Estimated by a model fitted to DFT

NdCd(100) covered by TiAl3(001)
functional: estimated r2SCAN+rVV10
work of interfacial separation: 3.1 J/m²

tetragonal HfO2(101) covered by ilmenite-type CaSnO3(01-12)
functional: estimated r2SCAN+rVV10
work of interfacial separation: 1.7 J/m²